None of the values below was calculated or measured; each is a machine-learned estimate of what the named method would yield. Some random noise has been added.

The short answer is that the ML-predicted DFT (r2SCAN) relaxed film-substrate work of separation for W (110) deposited over hydrogen at a coverage of 0.58 ML on aluminium diboride-structured ScB2 (10-11) (remark: not checked against measurements) is 1.83 J/m2.
With the ML-predicted DFT (r2SCAN) functional, the work of separation (relaxed, with the impurity staying on whichever surface gives the lower energy) for the Sr (111)-on-anti-CdI2-structured Ta2C (01-11) interface carrying 7.9 atoms/nm² of hydrogen (remark: not checked against measurements) works out to 1.3 J/m2.
The short answer is that the ML-predicted r2SCAN+rVV10 relaxed adhesion energy (work per area to split the interface, minimized over which surface keeps the impurity) for In (101)/B-terminated CuAl2-structured Mo2B (001) with magnesium at a dose of 8.2e14 cm^-2 between film and substrate (remark: this method has passed no lab check, and failed one on pairs that react) is 1.8 J/m2.
Entry for the Pt (111)-on-CuAl2-structured Ni2B (101) interface carrying 7.3 atoms/nm² of hydrogen (remark: not checked against measurements): ML-predicted DFT (r2SCAN) relaxed interfacial work of separation = 2.58 J/m2.
The ML-predicted r2SCAN+rVV10 functional places the relaxed work of separation (impurity left on the energetically preferred surface) for an overlayer of K (110) on FeB-structured TiSi (001) with chlorine at an areal density of 7.1 nm^-2 at the buried interface (remark: this method has passed no lab check, and failed one on pairs that react) at 0.73 J/m2.
The separation energy per unit area (after relaxation, impurity kept on the side that minimizes the energy) for rock salt-structured NaCl (001) coated with Sb (0001), with 5.6 atoms/nm² of chlorine at the boundary (remark: not checked against measurements), according to ML-predicted DFT (r2SCAN), is about 0.2 J/m2.
For Bi (0001) deposited over 8.1 atoms/nm² of zirconium on Sc-terminated aluminium diboride-structured ScB2 (0001) (remark: not checked against measurements), ML-predicted DFT (r2SCAN) gives the relaxed work of separation (cost per unit area of detaching the film, with the impurity on the more favourable face) as about 1.8 J/m2.
Applied to the Sb (0001)/CuAl2-structured Ta2Si (101) stack with nitrogen at 2.00 monolayer coverage between the layers (remark: not checked against measurements), ML-predicted DFT (r2SCAN) gives the interfacial work of separation as 0.20 J/m2.
